# Surrogate-model predictions (not calculations)

With ML-BEEF-vdW, on RPBE's structures, we obtain for Nb$_5$Mo$_4$Zn(101) in P4/mmm an adsorption energy ΔE_O calculated with the BEEF-vdW functional of -2.2 eV.
With ML-RPBE, we obtain for BaSrGe(001) in Pnma an E$_{ads}$(N) from RPBE of 0.0 eV.
With an ML model of the study of adsorption in HSE06+D4 (starting from r2SCAN+rVV10's structures), we obtain for the (100) surface of InSn4Bi in C2/m a HSE06-D4 adsorption energy of CO of -0.1 eV.
Calculations on Ru$_2$B$_3$(10$\bar{1}$0) in P6$_3$/mmc with an ML model of the study of adsorption in HSE06 (starting from r2SCAN's structures) yield a DFT-HSE06 adsorption energy of atomic hydrogen of -0.7 eV.
Calculations on the (11-21) surface of Ca3BiP2 in P-62m with ML-RPBE yield an E$_{ads}$(N) from RPBE of 0.4 eV.
With ML-RPBE, we obtain for MnGe$_5$Ga$_4$(110) in P4/mmm an E$_{ads}$(H) from RPBE of 0.1 eV.
With ML-r2SCAN, we obtain for MgBiAsPSe$_6$(110) in P$\bar{1}$ a r2SCAN-calculated oxygen adsorption energy ΔE_O of 1.0 eV.
Calculations on CaZn$_2$Ga$_2$(103) in I4/mmm with an ML model of the study of adsorption in HSE06 (starting from r2SCAN's structures) yield a DFT-HSE06 adsorption energy of atomic sulfur of -1.6 eV.
With an ML model of the study of adsorption in HSE06+D4 (starting from r2SCAN+rVV10's structures), we obtain for RuCoCa(110) in I4mm a HSE06+D4 adsorption energy of sulfur of -3.1 eV.
With ML-RPBE, we obtain for Ta$_5$NbC$_3$(10$\bar{1}$1) in P31m an energy of adsorption of CO (GGA-RPBE) of -2.6 eV.
Calculations on the (110) surface of Dy2Ni3Zn5 in Ibam with ML-RPBE yield an E$_{ads}$(C) from RPBE of 2.3 eV.
Calculations on the (10-10) surface of Ta5NbSb2 in P321 with ML-RPBE yield an E$_{ads}$(H) from RPBE of -1.0 eV.
Calculations on the (102) surface of CuFePd2 in P4/mmm with ML-RPBE yield an E$_{ads}$(O) from RPBE of 0.2 eV.
Calculations on Ni$_8$Si$_2$As(40$\bar{1}$) in C2/m with ML-r2SCAN yield a r2SCAN-calculated hydrogen adsorption energy ΔE_H of -0.8 eV.
Calculations on Co$_2$AlSi(311) in Fm$\bar{3}$m with ML-r2SCAN yield a r2SCAN-calculated oxygen adsorption energy ΔE_O of -1.1 eV.
Calculations on the (0001) surface of FeIr2Mg9 in R-3m with ML-r2SCAN yield a r2SCAN-calculated hydrogen adsorption energy ΔE_H of -0.5 eV.